ML-HSE06 with spin–orbit coupling gives the interface of ZnTe₀.₆₈₇₅S₀.₃₁₂₅ with In₀.₁₈₇₅Al₀.₁₈₇₅Ga₀.₆₂₅As₀.₄₃₇₅P₀.₅₆₂₅, strained to In₀.₂₅Ga₀.₇₅As (001) (remark: this method failed a lab check) a valence band offset of ZnS₀.₃₁₂₅Te₀.₆₈₇₅ with respect to In₀.₁₈₇₅Al₀.₁₈₇₅Ga₀.₆₂₅As₀.₄₃₇₅P₀.₅₆₂₅ of 0.10 eV. ML-HSE06 with spin–orbit coupling predicts that the interface of InP₀.₈₇₅As₀.₁₂₅ with Zn₀.₃₁₂₅Cd₀.₆₈₇₅S₀.₄₃₇₅Se₀.₅₆₂₅, strained to GaSb (001) (remark: this method failed a lab check) has a valence band offset of InAs₀.₁₂₅P₀.₈₇₅ with respect to Zn₀.₃₁₂₅Cd₀.₆₈₇₅S₀.₄₃₇₅Se₀.₅₆₂₅ of 0.57 eV. ML-HSE06 with spin–orbit coupling gives the interface of CdSe with Cd₀.₅Zn₀.₅S, strained to ZnSe₀.₅Te₀.₅ (001) (remark: this method failed a lab check) a valence band offset of CdSe with respect to Zn₀.₅Cd₀.₅S of 0.52 eV. ML-HSE06 with spin–orbit coupling gives the interface of Ga₀.₆₂₅Al₀.₃₇₅N with In₀.₀₆₂₅Al₀.₆₂₅Ga₀.₃₁₂₅N, strained to GaN (101̄0) (remark: this method failed a lab check) a valence band offset of Al₀.₃₇₅Ga₀.₆₂₅N with respect to In₀.₀₆₂₅Al₀.₆₂₅Ga₀.₃₁₂₅N of 0.09 eV.